Machine-learning estimates, not calculations

estimated r2SCAN+rVV10 gives a film of Pd₃Sn(100) on HfTe₃(001) a work of separation of 1.8 J/m². estimated r2SCAN+rVV10 gives Fm-3m K2Se(111) on R-3m AgScO2(01-12) a work of separation of 0.4 J/m².